Properties predicted by machine learning for known or invented materials (not simulated directly)

1. Sc6Ag2Sn (Immm): ML-DFT-r2SCAN intraband plasma frequency 1.41 eV